Estimates from a network trained on simulations for materials that may not exist (not simulated directly)

ML-r²SCAN run on CdS (101̄0) covered by TiCu₂Al finished: energy per unit interface area = 0.26 J/m²
ML-r²SCAN run on ZnO (101̄0) covered by Nb₃Pb finished: energy per unit interface area = 0.09 J/m²
ML-r²SCAN run on Si (110) covered by Hf₂Ga₃, with Ge segregation finished: energy per unit interface area = 0.81 J/m²
ML-r²SCAN run on CdS (0001̄) covered by IrGa finished: energy per unit interface area = 0.70 J/m²
ML-r²SCAN run on 4H-SiC (0001) covered by TiRh₃ finished: energy per unit interface area = 0.73 J/m²
ML-r²SCAN run on Ge (110) covered by TaPt₂ finished: energy per unit interface area = 0.79 J/m²
ML-r²SCAN run on AlGaSb₂ (001) covered by AuGa₂ finished: energy per unit interface area = 0.52 J/m²
ML-r²SCAN run on Sc5Si3 on GaAs(001) finished: energy per unit interface area = -0.50 J/m²
ML-r²SCAN run on AuCu3 on SiGe(001) finished: energy per unit interface area = 0.77 J/m²
ML-r²SCAN run on 4H-SiC (0001) covered by RhO₂ finished: energy per unit interface area = -4.72 J/m²
ML-r²SCAN run on InAs (110) covered by YC₂ finished: energy per unit interface area = -0.26 J/m²
ML-r²SCAN run on AlGaSb₂ (110) covered by Fe finished: energy per unit interface area = 3.26 J/m²
ML-r²SCAN run on InP (001) covered by Mo finished: energy per unit interface area = 0.66 J/m²
ML-r²SCAN run on H-terminated diamond (111) covered by LaGe finished: energy per unit interface area = -0.18 J/m²
ML-r²SCAN run on AlP (001) covered by Ir₂Si finished: energy per unit interface area = 0.73 J/m²
ML-r²SCAN run on Cd₂SeTe (110) covered by IrGa finished: energy per unit interface area = 0.77 J/m²
ML-r²SCAN run on TiPt8 on c-BN(001) finished: energy per unit interface area = 3.74 J/m²
ML-r²SCAN run on ZrGa on AlN(10-10) finished: energy per unit interface area = 2.01 J/m²
ML-r²SCAN run on ZrNi3 on BeTe(001) finished: energy per unit interface area = 0.95 J/m²
ML-r²SCAN run on GaP (001) covered by CrP₂ finished: energy per unit interface area = 1.36 J/m²
ML-r²SCAN run on Si (111) covered by Zr₂Ag, with Ir segregation finished: energy per unit interface area = -1.13 J/m²
ML-r²SCAN run on F-terminated diamond (110) covered by GdSi finished: energy per unit interface area = -4.49 J/m²
ML-r²SCAN run on ZrAg on AlGaAs2(001) finished: energy per unit interface area = -0.48 J/m²
ML-r²SCAN run on 4H-SiC (0001) covered by HfSi₂ finished: energy per unit interface area = 1.74 J/m²